Estimates for ideal, clean interfaces

* monoclinic TaS$_3$ (10$\bar{1}$) grown on cubic BeSe (110): estimated r2SCAN+rVV10 (remark: this method failed a lab check: work of separation) ideal work of separation (W$_{sep}$) 0.2 J m-2
* orthorhombic SrCaSi (001) grown on tetragonal Tb$_2$O$_2$Te (102): estimated r2SCAN+rVV10 ideal work of separation (W$_{sep}$) 0.9 J m-2
* P4/mmm MnPt(101) on P42/mnm CrO2(100): estimated r2SCAN+rVV10 ideal work of separation (W$_{sep}$) 2.4 J m-2
* orthorhombic Nb$_2$C (100) grown on orthorhombic AlO$_2$H (100): estimated r2SCAN+rVV10 (remark: this method failed a lab check: work of separation) ideal work of separation (W$_{sep}$) 1.1 J m-2